Machine-learning estimates, not calculations

Calculations on I4/mcm Co2B(101) on P63/mmc BN(0001) with surrogate r2SCAN+rVV10 (remark: this method failed a lab check: work of separation) yield a work per unit area to separate the interface into two free surfaces of 0.4 J/m².
Calculations on cubic ZnGa2O4 (111) covered by orthorhombic InS (101) with surrogate r2SCAN+rVV10 yield a work per unit area to separate the interface into two free surfaces of 2.11 J/m².
With surrogate r2SCAN+rVV10, we obtain for zircon-type ZrSiO4 (100) covered by cubic C (111) a work per unit area to separate the interface into two free surfaces of 1.73 J/m².
Calculations on cubic HfO2 (110) covered by tetragonal Ti5Se4 (100) with surrogate r2SCAN+rVV10 (remark: this method failed a lab check: work of separation) yield a work per unit area to separate the interface into two free surfaces of 1.14 J/m².
Calculations on Ru(0001) on W2C(101) (ζ-Fe2N structure) with surrogate r2SCAN+rVV10 (remark: this method has passed no lab check, and failed one on pairs that react) yield a reversible work per unit area to separate the interface into two free surfaces of 4.87 J/m².
Calculations on α-SeO2 (100) covered by C40 NbGe2 (0001) with surrogate r2SCAN+rVV10 (remark: this method failed a lab check: work of separation) yield a work per unit area to separate the interface into two free surfaces of 1.21 J/m².
With surrogate r2SCAN+rVV10, we obtain for I4/mmm Pa(101) on Pm-3m Cu3Au(110) a work per unit area to separate the interface into two free surfaces of 3.88 J/m².
With surrogate r2SCAN+rVV10, we obtain for cubic La2Hf2O7 (110) covered by orthorhombic ScSi (010) (remark: this method failed a lab check: work of separation) a work per unit area to separate the interface into two free surfaces of 1.43 J/m².
Calculations on tetragonal Ir3Si (101) covered by CsCl-type NdCd (110) with surrogate r2SCAN+rVV10 yield a work per unit area to separate the interface into two free surfaces of 3.75 J/m².
Calculations on I4/mmm WSi2(110) on P-3m1 CaI2(0001) with surrogate r2SCAN+rVV10 (remark: this method failed a lab check: work of separation) yield a work per unit area to separate the interface into two free surfaces of 0.54 J/m².
With surrogate r2SCAN+rVV10, we obtain for NaTl-type LiGa (100) covered by cubic RuAl (110) a work per unit area to separate the interface into two free surfaces of 2.64 J/m².
With surrogate r2SCAN+rVV10, we obtain for tetragonal InGaSb2 (100) [zincblende (110)] covered by cubic Ni3Ge (100) (remark: this method failed a lab check: work of separation) a work per unit area to separate the interface into two free surfaces of 2.9 J/m².
With surrogate r2SCAN+rVV10, we obtain for P6/mmm ZrB2(10-11) on P63/mmc Pr(0001) a work per unit area to separate the interface into two free surfaces of 2.75 J/m².
Calculations on cubic LaPd3 (100) covered by rock-salt TbAs (100) with surrogate r2SCAN+rVV10 yield a work per unit area to separate the interface into two free surfaces of 2.6 J/m².
Calculations on I41md NbP(103) on Im-3m K(110) with surrogate r2SCAN+rVV10 yield a work per unit area to separate the interface into two free surfaces of 1.04 J/m².
Calculations on rhombohedral LaCuO2 (01-12) covered by hexagonal Hf (10-10) with surrogate r2SCAN+rVV10 (remark: this method failed a lab check: work of separation) yield a work per unit area to separate the interface into two free surfaces of 2.5 J/m².
Calculations on rhombohedral InF3 (10-14) covered by cubic C (100) with surrogate r2SCAN+rVV10 yield a work per unit area to separate the interface into two free surfaces of 1.59 J/m².
Calculations on orthorhombic KO (010) covered by tetragonal Nb3B2 (100) with surrogate r2SCAN+rVV10 (remark: this method failed a lab check: work of separation) yield a work per unit area to separate the interface into two free surfaces of 4.68 J/m².
With surrogate r2SCAN+rVV10, we obtain for hexagonal Hf5Ge3 (10-11) covered by hexagonal Ta2GaC (0001) a work per unit area to separate the interface into two free surfaces of 3.86 J/m².
With surrogate r2SCAN+rVV10, we obtain for cubic PbTe (110) covered by cubic CdF2 (110) a work per unit area to separate the interface into two free surfaces of 0.74 J/m².
With surrogate r2SCAN+rVV10, we obtain for tetragonal VNi3 (001) covered by orthorhombic V6Si5 (010) a work per unit area to separate the interface into two free surfaces of 5.06 J/m².
With surrogate r2SCAN+rVV10, we obtain for Fm-3m ThN(100) on P63/mmc Ti2GaC(0001) a work per unit area to separate the interface into two free surfaces of 2.41 J/m².
Calculations on hcp Os (10-10) covered by α-Pt2Si (112) with surrogate r2SCAN+rVV10 yield a work per unit area to separate the interface into two free surfaces of 4.1 J/m².
With surrogate r2SCAN+rVV10, we obtain for rhombohedral Pd20Te7 (11-20) covered by tetragonal FeNi (001) a work per unit area to separate the interface into two free surfaces of 3.04 J/m².